At the ML-DFT (r2SCAN) level, Ca₃Mn₈Si₈ (space group P2/m) shows a log moment slope with log volume of 1.1.
According to ML-DFT (r2SCAN), V₄Fe₂Sn₄Se₃S₉ (space group P2₁) has a log moment slope with log volume of 0.6.
According to ML-r²SCAN+U, Sr2AlVO6 (space group P4/mmm) has a log moment slope with log volume of 0.8.
At the ML-r²SCAN+U level, TlMn(BO3)2 (space group P21/m) shows a log moment slope with log volume of 0.2.
According to ML-DFT (r2SCAN), Cr₂SbP (space group Pmmn) has a log moment slope with log volume of 1.0.
At the ML-DFT (r2SCAN) level, LuHfB₅Ir₄ (space group P-4m2) shows a log moment slope with log volume of 2.2.
According to ML-DFT (r2SCAN), InFe₂ (space group Fd-3m) has a log moment slope with log volume of 0.7.
According to ML-DFT (r2SCAN), NdCrSi₃ (space group P6₃/mmc) (remark: 4f moments left out) has a log moment slope with log volume of 2.2.
At the ML-r²SCAN+rVV10 level, Ca₄Fe₂BiSbSe₁₀ (space group Pnma) shows a log moment slope with log volume of 0.1.
At the ML-r²SCAN+U level, Sr₂CoTi₃(PO₄)₆ (space group P1) shows a log moment slope with log volume of 0.0.
At the ML-DFT (r2SCAN) level, AgGdW₂O₈ (space group C2/c) shows a log moment slope with log volume of 0.0.
According to ML-r²SCAN+U, MoMn₇O₁₂ (space group Cm) has a log moment slope with log volume of 0.3.